Calculated results with some random noise added

According to approximate HSE06, N replacing an O atom beside substitutional C on the O sublattice in monoclinic HfO2 (P21/c) (remark: a level of C_O–N_O may be missing) has a E_B (neutral) of 3.28 eV.

According to approximate HSE06, Be on Ga's site next to Mg on Ga's site in β-Ga2O3 (remark: the host may rearrange around Be_Ga–Mg_Ga(+1)) has a binding energy (positive if they attract) (Fermi level at the host's own trapped hole's level) of 0.49 eV.

According to approximate HSE06, B on Si's site next to interstitial H in 4H-SiC (P63mc) has a fixed-charge binding energy (q = 0) of 2.18 eV.